Rough figures, taken from calculations and perturbed at random

alpha-GaN, In substituting for Ga as a nearest neighbour of Cd substituting for Ga; approximate HSE06; ε(+1/0) referenced to the valence band edge: 0.07 eV
SiGe, ordered as zinc blende (the real alloy is random), vacancy of Si next to interstitial H; approximate HSE06; transition level above valence band (0/-1): 0.93 eV
α-Al2O3, single Zr atom replacing Al next to Cl occupying one O site; approximate HSE06 (remark: Cl_O–Zr_Al(-1) has rearranged away from the named sites; the host may rearrange around Cl_O–Zr_Al(-1)); transition level above valence band (0/-1): 7.37 eV
anatase TiO2, yttrium atom occupying a titanium site next to an extra, interstitial hydrogen atom; approximate HSE06; ε(+1/0) referenced to the valence band edge: 0.74 eV
4H-SiC, nearest-neighbor pair of an O interstitial and an extra, interstitial C atom; approximate HSE06; E_B (neutral): 2.44 eV
bixbyite In2O3, one C atom in place of a host O atom with Ga occupying one In site as its nearest neighbour; approximate HSE06 (remark: C_O–Ga_In(+6) may not be converged); position of the +6/+4 level above the VBM: 1.8 eV
diamond cubic Si, In on Si's site next to interstitial Cr; approximate HSE06; energy gain upon In_Si(0) + Cr_i(+1) → In_Si–Cr_i(+1): 0.93 eV
HfZrO4 (space group Pc), Mg_Hf substitution next to W at a Hf site, an ordered alloy; approximate HSE06; defect-pair binding energy for Mg_Hf(-1) + W_Hf(+2) → Mg_Hf–W_Hf(+1): 0.77 eV
ferroelectric orthorhombic HfO2, nearest-neighbor pair of Y at a Hf site and Al on the Hf site; approximate HSE06; neutral-state association energy: 1.04 eV
2H-MoS2, substitutional Re on the Mo site next to C at a site normally held by S; approximate HSE06; 0/-1 level relative to the VBM: 0.85 eV
InGaZnO4 (space group P2/m), Sn_In substitution paired with an O atom at an interstitial site, an ordered alloy; approximate HSE06 (remark: Sn_In–O_i(-1) is lower with its parts further apart); energy of the +1/-1 transition above the valence band top: 2.36 eV
wurtzite ZnO, In on Zn's site next to Sn on Zn's site; approximate HSE06; +3/+2 level relative to the VBM: 2.2 eV
ZnS (space group F-43m), B migration by the interstitial mechanism, zinc-blende, charge +3; approximate r2SCAN; migration barrier (in all three dimensions): 1.8 eV
Ga2O3, Al_Ga bound to a nearest-neighbour Ga vacancy carrying total charge -3, β-phase; approximate HSE06 (remark: r2SCAN's barrier changed by -0.31 eV from the smaller supercell to the larger, so it may not be converged in the cell's size); long-range migration barrier (along [0 1 0]): 2.42 eV
wurtzite AlN (space group P63mc), nearest-neighbour configuration of Si occupying one Al site and the V_N defect; approximate HSE06; binding energy of the pair in charge state +2: -0.81 eV
2H-WS2, N on S's site next to a vacancy of W; approximate HSE06; binding energy for N_S(-1) + v_W(0) → N_S–v_W(-1): -0.1 eV